Surrogate-model predictions:

We ran ML-r2SCANh on K$_{4}$LiNb$_{5}$O$_{15}$ (Pm) and found that its estimated VBM–CBM gap is 3.25 eV.

When Rb2Ag3As3 (Amm2) is calculated with ML-r²SCAN, the estimated VBM–CBM gap is 0.36 eV.

When La$_{4}$Ag$_{3}$Si (Pmm2) is calculated with ML-r²SCAN, the estimated VBM–CBM gap is 0.00 eV.

When BaEuVO$_{2}$Cl$_{2}$ (I4mm) is calculated with ML-r2SCAN+U, the estimated VBM–CBM gap is 0.51 eV.

When BePd$_{2}$Te$_{2}$ (C2/m) is calculated with ML-r2SCAN+rVV10, the estimated VBM–CBM gap is 0.00 eV.

When ThGaMo$_{6}$Se$_{7}$S$_{2}$ (P4/nmm) is calculated with ML-r2SCAN+rVV10, the estimated VBM–CBM gap is 0.30 eV.

We ran ML-r2SCAN+rVV10 on SrTi$_{7}$Cr$_{3}$Te$_{9}$ (Pm$\bar{3}$) and found that its estimated VBM–CBM gap is 0.00 eV.

We ran ML-TASK on CdZnGe$_{2}$P$_{4}$ (I$\bar{4}$) and found that its estimated VBM–CBM gap is 1.82 eV.

When Dy$_{3}$Pd$_{2}$In$_{3}$ (Cmcm) is calculated with ML-r2SCAN+rVV10 (remark: 4f levels left out), the estimated VBM–CBM gap is 0.00 eV.

When YThSi$_{2}$ (P2$_{1}$/m) is calculated with ML-r²SCAN, the estimated VBM–CBM gap is 0.00 eV.

We ran ML-r²SCAN on Ni$_{10}$Ir$_{3}$Pd$_{2}$Pt$_{9}$ (F$\bar{4}$3m) and found that its estimated VBM–CBM gap is 0.00 eV.

When Cs$_{3}$KMn$_{3}$Sn$_{13}$Rh$_{3}$ (P$\bar{3}$1m) is calculated with ML-r²SCAN, the estimated VBM–CBM gap is 0.00 eV.

We ran ML-r²SCAN on Zr3CuNi2 (P4/mmm) and found that its estimated VBM–CBM gap is 0.00 eV.

When Ti$_{2}$MoAu (P4/mmm) is calculated with ML-r²SCAN, the estimated VBM–CBM gap is 0.00 eV.

When In$_{2}$TaTe$_{2}$ (Pbam) is calculated with ML-r2SCAN+rVV10, the estimated VBM–CBM gap is 0.00 eV.

When Sr$_{8}$PtIr$_{2}$ (P$\bar{1}$) is calculated with ML-r²SCAN, the estimated VBM–CBM gap is 0.00 eV.